{"compound": "amorphous GeSbTeSe (atomic ratio Ge:Sb:Te:Se = 38:22:29:11)", "method": "ML-r2SCAN+rVV10", "remark": "a learned potential made the glass", "density [g/cm³]": 5.52}
{"compound": "amorphous Ga–Sn–Zn–O (16.2 at.% Ga, 14.7 at.% Sn, 7.7 at.% Zn and 61.4 at.% O)", "method": "ML-r2SCAN+rVV10", "remark": "a learned potential made the glass", "density [g/cm³]": 5.96}
{"compound": "amorphous FeYCo (atomic ratio Fe:Y:Co = 78:14:8)", "method": "ML-r2SCAN", "remark": "a learned potential made the glass", "density [g/cm³]": 6.96}
{"compound": "amorphous Si76La12B12 oxide", "method": "ML-r2SCAN+rVV10", "remark": "a learned potential made the glass", "density [g/cm³]": 2.75}
{"compound": "amorphous GeSbTe (atomic ratio Ge:Sb:Te = 29:16:55)", "method": "ML-r2SCAN+rVV10", "remark": "a learned potential made the glass", "density [g/cm³]": 5.67}
{"compound": "amorphous GeSbTe (atomic ratio Ge:Sb:Te = 10:13:77)", "method": "ML-r2SCAN+rVV10", "remark": "a learned potential made the glass", "density [g/cm³]": 5.69}
{"compound": "amorphous Zn–Al–Sn–O (14.6 at.% Zn, 14.2 at.% Al, 11.8 at.% Sn and 59.4 at.% O)", "method": "ML-r2SCAN+rVV10", "remark": "a learned potential made the glass", "density [g/cm³]": 5.18}
{"compound": "amorphous Si–La–Ti–O–N (25 at.% Si, 10.1 at.% La, 5.2 at.% Ti, 28.1 at.% O and 31.6 at.% N)", "method": "ML-r2SCAN+rVV10", "remark": "a learned potential made the glass", "density [g/cm³]": 4.13}
{"compound": "amorphous TiHfP (atomic ratio Ti:Hf:P = 67:13:20)", "method": "ML-r2SCAN", "remark": "a learned potential made the glass", "density [g/cm³]": 6.11}
{"compound": "amorphous Cu7N3", "method": "ML-r2SCAN", "remark": "a learned potential made the glass", "density [g/cm³]": 6.06}
{"compound": "amorphous B87W13 oxide", "method": "ML-r2SCAN+rVV10", "remark": "a learned potential made the glass", "density [g/cm³]": 2.80}
{"compound": "amorphous TeS (atomic ratio Te:S = 82:18)", "method": "ML-r2SCAN+rVV10", "remark": "a learned potential made the glass", "density [g/cm³]": 5.32}